crystal	space group	case	method	remark	result
ZnGeO3	R-3	sodium interstitial	an ML model of the study of a defect (r2SCAN, against HSE06's band edges)	further charges may be stable	mid-gap defect formation energy in the most favourable chemical-potential limit 1.4 eV
GaFe	Pm-3m	(110) slab	ML-r2SCAN+rVV10	-	WF 4.7 eV
In2SiO5	C2/m	-	ML-r2SCAN, quasi-harmonic to first order	-	direction-averaged linear expansion coefficient αL(300 K) computed with the r2SCAN functional 4 ×10⁻⁶ K⁻¹
C26H22O2V6Si16	P-1	(011) slab	ML-r2SCAN+rVV10	-	specific surface energy 0.5 J/m²
ScLiP8	P-1	(100) slab	ML-r2SCAN+rVV10	-	specific surface energy 0.7 J/m²
Na on 4H-SiC(0001)	-	-	ML-r2SCAN with HSE06 band edges	this method failed a lab check	ΦBn 1.2 eV
BiTaO4	P-1	-	ML-r2SCAN+rVV10	-	enthalpy of formation -2.5 eV/atom
Ba2CrVO6	Fm-3m	-	ML-r2SCAN+U, with HSE06's ε∞	-	static relative permittivity 46
AcVOAs2	C2/m	-	ML-HSE06	-	estimated VBM–CBM gap 0.0 eV
amorphous Sr32Mg26Al23Si19 oxide	-	-	ML-r2SCAN	a learned potential made the glass	estimated bandgap with tail states 3.9 eV
Pb2CuTi2I13Cl	P21	(11-3) slab	ML-r2SCAN+rVV10	-	specific surface energy 0.2 J/m²
tetragonal Hf2Si(101)/hexagonal AlN(11-20) interface	-	-	ML-r2SCAN+rVV10 with HSE06 band edges	this method failed a lab check	ΦBn 2.5 eV